# Learned estimates of DFT results for materials that may not exist (not first-principles results)

ML-r2SCAN predicts that amorphous SiO2/HfO2 with an oxide layer of 75% Gd and 25% C (remark: a learned potential made the glass; this method failed a lab check; the HfO2 is largely crystalline) has a change in threshold voltage of -0.446 V.

ML-r2SCAN gives a dilute Mn dopant in hexagonal Fe (P6$_{3}$/mmc) a solution energy relative to the elemental solute of 0.17 eV.

ML-DD-RSH-CAM predicts that the point defect F$_{\mathrm{Te}}$ in orthorhombic Cs$_{2}$Te$_{3}$ (Cmc2$_{1}$) (remark: further charges may be stable) has a donor level (0/+1) above E$_{v}$ of 0.65 eV.

ML-r2SCAN+rVV10 predicts that glassy P$_{28.7}$Mg$_{7.6}$O$_{31.8}$N$_{31.8}$ (remark: a learned potential made the glass) has an elastic modulus of 124 GPa.

ML-HSE06 + SOC predicts that the Ge$_{0.71875}$Si$_{0.28125}$/Ge heterojunction, pseudomorphic on Si$_{0.96875}$Sn$_{0.03125}$(001) (remark: this method failed a lab check) has a valence band step from the second layer to the first layer of -0.31 eV.

ML-r2SCAN+D4 gives orthorhombic Ti$_{3}$HfSe (Pnma) an incompressibility of 124 GPa.

ML-r2SCAN predicts that tetragonal ordered MgTi$_{0.8}$Hf$_{0.2}$ (P4/mmm) has an incompressibility of 63 GPa.

ML-HSE06 predicts that ThTi2O6 (C2/c) (remark: without LO-TO splitting) has a highest-frequency Γ mode without LO–TO splitting of 796 cm-1.